- YCd₂PN₄ (I4̄2m): ML-r2SCAN hole-polaron mass m_pol 1.30 m_e
- InGaAs₂S₈ (P222): ML-r²SCAN+rVV10 and r²SCAN hole-polaron mass m_pol 2.27 m_e
- BaMgZn₃Se₅ (R3m): ML-r²SCAN+rVV10 and r²SCAN hole-polaron mass m_pol 1.21 m_e
- CsErS₂ (Cm): ML-r²SCAN+rVV10 and r²SCAN hole-polaron mass m_pol 1.74 m_e
- half-Heusler ScRhTe: ML-r2SCAN hole-polaron mass m_pol 0.296 m_e
- CuAlSiSe₄ (I4̄): ML-r²SCAN+rVV10 and r²SCAN hole-polaron mass m_pol 1.28 m_e
- Be2GaAsO6 (Fm-3m): ML-r2SCAN hole-polaron mass m_pol 4.6 m_e
- Ra₂YInTe₅ (Cmc2₁): ML-r²SCAN+rVV10 and r²SCAN hole-polaron mass m_pol 0.87 m_e
- Ba₂Ge₅N₈ (Pmn2₁): ML-r2SCAN hole-polaron mass m_pol 6.3 m_e
- CuAs (Pbca): ML-r2SCAN hole-polaron mass m_pol 0.42 m_e
- AgBe2GaSe4 (I-42m): ML-r2SCAN hole-polaron mass m_pol 0.66 m_e
- Sr₄SbAsO (I4mm): ML-r2SCAN hole-polaron mass m_pol 0.79 m_e
- BiLaO3 (R3m): ML-r2SCAN hole-polaron mass m_pol 7.2 m_e
- ZrBe₂CdB₄O₁₁ (Pnna): ML-r2SCAN hole-polaron mass m_pol 10.8 m_e
- Zn₂P₇ (C2/m): ML-r2SCAN hole-polaron mass m_pol 0.42 m_e
- ZnAlPTe (R3m): ML-r2SCAN hole-polaron mass m_pol 0.50 m_e
- BaY₂Se₄ (Pnma): ML-r²SCAN+rVV10 and r²SCAN hole-polaron mass m_pol 1.17 m_e
- NaPN₂ (I4̄2d): ML-r2SCAN hole-polaron mass m_pol 2.90 m_e
- Be₄P₆ON₁₂ (I4̄3m): ML-r2SCAN hole-polaron mass m_pol 3.43 m_e
- Pt₃GeO₈ (Immm): ML-r2SCAN hole-polaron mass m_pol 2.43 m_e
- Cs7Li6ErPa3S14 (C2/m): ML-r²SCAN+rVV10 and r²SCAN hole-polaron mass m_pol 13.2 m_e
- AlVO₄ (aluminum orthovanadate) (Pna2₁): ML-r2SCAN hole-polaron mass m_pol 11.6 m_e
- BeZnHf₂As₄ (I4̄2m): ML-r2SCAN hole-polaron mass m_pol 0.39 m_e
- C₁₆H₁₆ClNO₃S (P2₁): ML-r²SCAN+rVV10 and r²SCAN hole-polaron mass m_pol 10.9 m_e